Values estimated by a neural network for materials that may not exist:

Calculations on substitutional sulfur on the fluorine site (S_F) in Mg₂AlBO₄F₂ (#6) with ML-DD-RSH-CAM (remark: further charges may be stable) yield a transition level above valence band (0/-1) of 4.82 eV.
Calculations on substitutional nitrogen on the oxygen site (N_O) in Cs₂C₂O₄ (#14) with ML-HSE06 hybrid DFT (remark: further charges may be stable) yield a transition level above valence band (0/-1) of 3.15 eV.